Approximate values: calculated results with some random noise added.

The approximate r²SCAN functional places the migration barrier for 3D percolation for interstitial ruthenium (Ru_{i}) diffusion in zinc blende GaSb (F-43m, charge state 0, unpaired electrons: 2) (remark: The search reached its limit of time before it had tried every likely hop, so a lower path is likelier than usual) at about 1.24 eV.
The transition level ε(-1/-3) measured from the VBM that approximate PBE0 assigns to the Ca_{Hf}–In_{Hf} center in monoclinic HfO2 (P21/c) (remark: the host may rearrange around Ca_Hf–In_Hf(-1)) is about 2.06 eV.
Turning to the Zn_{Si}–C_{i} center in diamond cubic Si (Fd-3m) (remark: Zn_Si–C_i(0) can rearrange into a lower defect; Zn_Si–C_i(0) has rearranged away from the named sites; the host may rearrange around Zn_Si–C_i(0); Zn_Si–C_i can rearrange into a lower defect), the approximate HSE association energy for neutral pair from neutral constituents (energy released on pairing) amounts to 1.61 eV.
Here the association energy for neutral pair from neutral constituents (energy released on pairing) for C on S's site next to a vacancy of Mo in 2H-MoS2 (P63/mmc) (remark: C_S–v_Mo can rearrange into a lower defect) is given by approximate HSE as 2.35 eV.
Note that the approximate HSE migration energy for two-dimensional diffusion in the (0 0 1) plane for interstitial tin (Sn_{i}) diffusion in bulk 2H-MoS2 (P63/mmc, charge state +2) (remark: r2SCAN's barrier changed by -0.30 eV from the smaller supercell to the larger, so it may not be converged in the cell's size) is about 1.10 eV.
Going by approximate HSE, the transition level ε(0/-2) measured down from the CBM for the Sn_{Hf}–Sn_{Hf} center in monoclinic HfO2 should be 1.3 eV.
We consider Ga on Sn's site next to N on O's site in alpha-SnO (P4/nmm), for which the approximate HSE metastable transition level ε(0/-1) measured down from the CBM is -0.39 eV.
In the case of the F_{O}–Hf_{Al} center in theta-Al2O3, the metastable transition level ε(+1/0) measured down from the CBM from approximate HSE is about 1.5 eV.
According to approximate r²SCAN, the [0 1 0] migration barrier for N migration by the vacancy mechanism in ZrO2 (P21/c, monoclinic, on O's site, paired with a vacancy of O, charge -1) equals about 2.86 eV.
For the Li_{Ga}–Zr_{Ga} center in beta-Ga2O3, approximate HSE gives the association energy for neutral pair from neutral constituents (energy released on pairing) as 4.0 eV.
For reference, the approximate HSE metastable transition level ε(+1/0) measured from the VBM for the Hf_{Al}–Si_{Al} center in theta-Al2O3 (C2/m) is about 4.84 eV.
